Estimates, from a fitted model

# ML-estimated formation enthalpy [eV/atom]; ML-estimated coefficient of thermal conductivity [W/(m K)]; ML-estimated fusion temperature [K]; ML-estimated volume per atom [Å³]
Hf4O, -1.23 17.4 2316 18.09
TmO2, -3.43 5.2 2390 12.07
KTbBr4, -2.13 0.75 887 34.3
HgH2O2, -0.75 2.55 556 11.55
Pr0.3La0.7N, -1.60 2.24 2124 18.07
Ce4P3, -1.48 1.89 2080 25.4
Er2TeO2, -3.22 4.07 2202 18.74
Al2GeSe4(SeH)2, -0.57 1.74 773 23.6